# Output of a DFT surrogate for materials that may not exist

Calculations on Te6Mo5Rh in Immm with ML-r²SCAN yield a colour parameter L* of 73.2. With ML-r²SCAN, we obtain for La2ZnPtO6 in C2/m an E(VB) − E(VB−1) of 0.183 eV.